Output of a DFT surrogate for materials that may not exist (not first-principles results):

ML-r2SCAN+D4 run on Zr2SiGeSe8 in P63 finished: net magnetic moment μ = 0.00 Bohr magnetons per atom